Estimates, from a fitted model

Columns: ML-estimated highest Raman-active frequency [cm⁻¹]; ML-estimated volume per atom [Å³/atom]; ML-estimated isotropic shear modulus [GPa]; ML-estimated total thermal conductivity [W/m·K]
Gd3SbO7: 770 13.53 81 1.7
SnPd$_{2}$Er$_{2}$: 190 21.0 34.5 18
Ti$_{3}$TlVO$_{9}$: 950 13.46 42.5 1.7
AgZn2AlTe4: 310 28.8 20.5 1.8
Rb2Hf0.99Re0.01Cl6: 320 29.1 7.5 0.8
SiAg2F6: 780 13.14 11.5 1.0
YAl5Si3N2: 610 16.26 60 17
GaPSe$_{4}$: 440 26.3 14.0 2.0
Cr$_{3}$RbSi$_{2}$N$_{6}$: 920 11.15 114 8
Ba$_{2}$ZnN$_{0.8}$B$_{0.2}$As: 810 26.7 22.4 1.2
Nb$_{3}$GeTe$_{6}$: 280 26.0 34.1 1.3
In$_{3}$GdB$_{4}$O$_{12}$: 1300 10.86 57 4.5
Pb$_{3}$Cs$_{6}$C$_{2}$I$_{18}$Br$_{8}$: 440 42.7 4.58 0.24
KAs2Si2: 500 25.5 19.8 4.5
K2Bi2Ti3O10: 830 13.22 49.7 1.5
SrSnGe$_{3}$O$_{9}$: 920 14.20 41.6 2.6